Machine-learning estimates, not calculations

With ML-estimated HSE06, we obtain for the first-neighbour pair formed by S substituting for O and the Y_Hf substitutional defect in monoclinic HfO2 (remark: shallow levels aren't counted) a CBM-referenced depth of ε(+1/-1) of 3.4 eV.